Values estimated by a neural network:

Y2Ga2Al intermetallic [Immm, #71] by ML-hybrid DFT (HSE06) -> predicted band gap 0.0 eV
lanthanum yttrium molybdenum oxide (LaYMo2O8) [Cc, #9] by ML-hybrid DFT (HSE06) -> predicted band gap 1.7 eV